Neural-network predictions for real and hypothetical materials:

When HfZrO₄(101) (P1̄) [baddeleyite (-101)] grown on RhF₃(110) (Pm3̄m) is calculated with ML-r2SCAN+rVV10 (remark: this method failed a lab check), the work of separation (WoS) is 2.03 J/m².
When Au(111) (Fm3̄m) grown on TeO₂(110) (P4₁2₁2) is calculated with ML-r2SCAN+rVV10 (remark: this method failed a lab check), the work of separation (WoS) is 0.49 J/m².
We ran ML-r2SCAN+rVV10 on P-4m2 InGaAs2(001) [zincblende (100)] on I-42d CuInS2(110), fit 2 (remark: this method failed a lab check) and found that its work of separation (WoS) is 0.83 J/m².
When ScAs(100) (Fm3̄m) grown on Zr(0001) (P6₃/mmc) is calculated with ML-r2SCAN+rVV10 (remark: this method failed a lab check), the work of separation (WoS) is 2.52 J/m².